These calculated values have been blurred a little, so none is exact.

The short answer is that the approximate r2SCAN+rVV10 ideal work of separation (unrelaxed) for the RuAl (110)/ML WSSe (S side down) contact is 1.3 J m-2.
Note that the approximate r²SCAN work of separation W_sep without relaxation for the interface between crystalline Hf3Tl and a-Al2O3 (remark: a learned potential made the glass) is 3.32 J m-2.
The approximate r²SCAN work of separation W_sep without relaxation for largely disordered HfTl on amorphous HfO2 with 2 O/nm² between them (remark: a learned potential made the glass) is about 3.0 J m-2.
The work of separation W_sep without relaxation that approximate r²SCAN assigns to Al3La on amorphous HfO2 (remark: a learned potential made the glass) is 2.4 J m-2.
Within the approximate r²SCAN approximation, the work of separation W_sep without relaxation for the interface between largely disordered TcZr and a-ZrO2, with 7 O/nm² at the interface (remark: a learned potential made the glass) takes the value 3.3 J m-2.
For the interface between crystalline W3AlC4 and a-HfO2, with 4.5 O/nm² at the interface (remark: a learned potential made the glass), the approximate r²SCAN work of separation W_sep without relaxation is 3.0 J m-2.
Within the approximate r²SCAN approximation, the work of separation W_sep without relaxation for the interface between Os3Sr and a-HfSiO4 (remark: a learned potential made the glass) takes the value 1.94 J m-2.
For the ideal work of separation (unrelaxed) of monolayer BiOCl on TaN(100) (remark: the sheet didn't stay whole), approximate r2SCAN+rVV10 yields about 1.37 J m-2.
With the approximate r2SCAN+rVV10 functional, the ideal work of separation (unrelaxed) for the Nb (110)/ML GeSe contact (remark: the sheet didn't stay whole) works out to 4.4 J m-2.
For Zr3Pt on amorphous Al2O3 (remark: a learned potential made the glass), approximate r²SCAN gives the work of separation W_sep without relaxation as 2.9 J m-2.
